Estimates, from a fitted model

As for Nd3FeO6, its ML-estimated C44 is 61 GPa. As for HfIr4Au, its ML-estimated C44 is 143 GPa. As for Mn2Si, its ML-estimated C44 is 49.3 GPa.